# Approximate values from a learned model for known or invented materials (not first-principles results)

[ML-DFT (r2SCAN)] Zr2PdAu3Ga2 (P3m1): states at the Fermi level = 0.436 per eV per atom
[ML-DFT (r2SCAN)] HfPt2GaFe (I-4m2): states at the Fermi level = 0.391 per eV per atom
[ML-DFT (r2SCAN)] Sr2DyZrO6 (P21/c): states at the Fermi level = 0.647 per eV per atom
[ML-DFT (r2SCAN)] Cr3Ni (Fm-3m): states at the Fermi level = 0.534 per eV per atom
[ML-DFT (r2SCAN)] Hg6Cu3O (Cmc21): states at the Fermi level = 0.202 per eV per atom
[ML-r2SCAN+rVV10] Ga2AsSe4 (I-42m): states at the Fermi level = 0.344 per eV per atom
[ML-DFT (r2SCAN)] SrIrO3 (C2/c): states at the Fermi level = 0.381 per eV per atom
[ML-DFT (r2SCAN)] Ni3Ge4 (C2/m): states at the Fermi level = 0.378 per eV per atom
[ML-DFT (r2SCAN)] Hf2NbMo3 (R-3m): states at the Fermi level = 0.587 per eV per atom
[ML-DFT (r2SCAN)] YAuGe (P-62m): states at the Fermi level = 0.117 per eV per atom
[ML-DFT (r2SCAN)] Sr4NiCu3 (P-6m2): states at the Fermi level = 0.598 per eV per atom
[ML-DFT (r2SCAN)] Ba2Rh4PdSb3 (P-4m2): states at the Fermi level = 0.707 per eV per atom
[ML-DFT (r2SCAN)] TiMnCo4Ge2 (R-3m): states at the Fermi level = 0.263 per eV per atom
[ML-DFT (r2SCAN)] Sc8Hf2N9 (R-3m): states at the Fermi level = 0.209 per eV per atom
[ML-DFT (r2SCAN)] Ti3Po2 (Ibam): states at the Fermi level = 0.529 per eV per atom
[ML-DFT (r2SCAN)] VCrRuGe (F-43m): states at the Fermi level = 0.447 per eV per atom